Approximate values from a learned model for real and hypothetical materials:

ML-r²SCAN+U, with HSE06's ε∞ run on CrLiF6 in No. 152 finished: static dielectric constant = 7